Estimates for ideal, clean interfaces

1. orthorhombic zinc orthostannate (010) [spinel (110)] deposited on chalcopyrite copper aluminum ditelluride (110): estimated r²SCAN+rVV10 interface separation energy 1.56 J m-2
2. cubic MgAu(111) deposited on orthorhombic palladium disulfide (001): estimated r²SCAN+rVV10 (remark: this method failed a lab check: work of separation) interface separation energy 0.93 J m-2
3. hexagonal Ta₃AlC₂(0001) deposited on AlB2-type ytterbium disilicide (10-11): estimated r²SCAN+rVV10 interface separation energy 3.62 J m-2
4. orthorhombic perovskite-type lanthanum scandate (001) with a CuZn(110) overlayer: estimated r²SCAN+rVV10 (remark: this method failed a lab check: a work of adhesion's change between two substrates) work of interfacial separation per unit area 1.05 J m-2